Q: What does ML-DFT (r2SCAN) give for TaMgPd4 (P1)?
A: The plasma frequency is 3.62 eV.

Q: What does ML-r2SCAN+U give for Co/Tc site exchange in cobalt technetium fluoride CoTcF6 (R-3, rhombohedral) (charge: 0)?
A: The energy to exchange two nearby atoms is 2.44 eV.

Q: What does ML-r2SCAN with hybrid band edges give for amorphous Ta0.9Zr0.1O1.49As0.64 deposited on GaN (remark: a learned potential made the glass; this method failed a lab check)?
A: The electron barrier is 0.75 eV.

Task: estimate the ML-r2SCAN+rVV10 with HSE06 band edges result for the InAs(110)/Ba4As2O(001) heterojunction.
Answer: valence offset (film less substrate) -0.16 eV

Task: estimate the ML-DFT (r2SCAN) result for Sb3Sc10Te3 (P-62m, hexagonal).
Answer: shear modulus 39.4 GPa

Q: What does ML-DFT (r2SCAN) give for Ga/Au site exchange in intermetallic BaAu3Ga (P4/nmm, tetragonal) (charge: 0)?
A: The energy to exchange two nearby atoms is 0.31 eV.

Q: What does ML-DFT (r2SCAN) give for the (311) surface of scandium nickel iridium boride Sc2NiIr5B2 (P4/mbm, tetragonal)?
A: The adsorption energy of F by r2SCAN is -1.80 eV.

Q: What does ML-r2SCAN+rVV10 give for Pb(001) on MgF2(110) (rutile structure) (remark: this method failed a lab check)?
A: The work of separation is 0.33 J/m².